Estimates from a network trained on simulations for possibly hypothetical materials:

## UInBa₂S₆ (P2₁/c), (010) surface plane
ML-DFT-r2SCAN results
surface energy σ: 0.6 J/m^2